Compound; Space group; Case; Functional; Remark; Result
CaPb(CO3)2; P-1; (110) surface; ML-r²SCAN; -; valence band maximum below the vacuum level 6.30 eV
TiZr3O8; P2; -; ML-r²SCAN; -; optical permittivity ε_opt 5.24
RbCaP3O9; P-6c2; -; ML-r²SCAN; -; enthalpy of formation -2.64 eV atom⁻¹
BH30C31N7O9; P21/c; -; ML-HSE06; -; optical permittivity ε_opt 2.84
Ag(001) on B2O3(01−11) (trigonal boria structure); -; -; ML-r2SCAN+rVV10 with HSE06 band edges; -; Schottky barrier to the conduction band 2.72 eV
Rh3AgIn4; Im-3m; (211) surface; ML-r²SCAN; -; energy of hydrogen adsorption with the regularized-restored SCAN (r²SCAN) functional -0.33 eV
Ag3Cr7O12; P63/mcm; -; ML-r2SCAN+U; -; predicted E_gap 2.24 eV
InP(110) [F-43m] grown on Sc2O3(110) [Ia-3]; -; -; ML-r2SCAN+rVV10 with HSE06 band edges; -; hole barrier from the film into the substrate 2.23 eV
Li3CaAs2H3N2O6; P21/m; -; ML-r2SCAN+rVV10; -; shear modulus μ 27.2 GPa
GeSeS; P3m1; Se vacancy; ML-HSE06; further charges may be stable; (+/0) thermodynamic transition level above the valence band edge 0.83 eV
CuZn4InS6; P21; (100) surface; an ML model of the study of adsorption in HSE06+D4 (starting from r2SCAN's structures); -; HSE06-D4 adsorption energy of CO -0.67 eV
Zr3TiSbTe3; P-6m2; -; ML-r²SCAN; -; bulk modulus B0 92 GPa
SrIrO3; C2/c; neutral Sr-site vacancy (V_{Sr}), Sr-rich limit; ML-r²SCAN; -; energy of formation 6.69 eV
Ca2AlVO6; P21/c; -; ML-r2SCAN+rVV10; -; electron band mass 1.88 m0
Pu3Nb6Cu10Pb4; R32; -; ML-r²SCAN; -; enthalpy of formation -0.03 eV atom⁻¹
BeTe; P63mc; substitutional Fe on the Be site (Fe_{Be}); ML-HSE06; further charges may be stable; (0/−) thermodynamic transition level above the valence band edge 1.71 eV
Fr2CsSc3C6O18; R-3; (2-1-16) surface; ML-r²SCAN; -; surface energy γ 0.43 J m⁻²
Ti3NbPd2; P4/mmm; (100) surface; ML-r²SCAN; -; E_vac − EF 3.80 eV
ZrRhPdPt; Pmmm; -; ML-r²SCAN; -; shear modulus μ 104 GPa
Li6MnV2O6; P-3m1; (01-11) surface, from the bulk band edges; ML-HSE06; -; valence band maximum below the vacuum level 2.77 eV
Ba2Tl2O5; Pmm2; -; ML-r²SCAN; -; effective mass (holes) 1.00 m0
CaZrWO6; P-31c; diffusion of interstitial Ca, ion charge: 2, path: the easiest; ML-r2SCAN on a learned potential's paths; -; barrier height for migration 1.20 eV
Ca(111) on Al2O3(11−20) (corundum structure); -; -; ML-r2SCAN+rVV10 with HSE06 band edges; -; Schottky barrier to the conduction band 2.46 eV
MnSnF6; P312; -; ML-r2SCAN+U and HSE06; -; static εr 5.63
YRh2/Ga2AsSb(001) interface; -; -; ML-r²SCAN; -; specific interfacial energy 0.09 J m⁻²
Ge8Ir4Au; R-3m; -; ML-r²SCAN; -; predicted E_gap 0.00 eV
Cs10Ge2P7Pb; C2/m; -; ML-optB86b-vdW; -; enthalpy of formation -0.47 eV atom⁻¹
CuAl2 on Si(110), with segregated Zr; -; -; ML-r²SCAN; -; specific interfacial energy 0.59 J m⁻²
amorphous Hf96Si4 oxide; -; -; ML-r2SCAN+rVV10; a learned potential made the glass; density ρ 9.25 g/cm3
Cd0.625Mg0.375S0.1875Se0.8125/AlSb, strained to InP (110); -; -; ML-HSE06+SOC; this method failed a lab check; electron barrier from the first layer into the second layer 0.60 eV
Zn3BeSe4; P-43m; -; ML-r²SCAN; -; static εr 9.2
RuTeSe; Pca21; -; ML-r²SCAN; -; shear modulus μ 87 GPa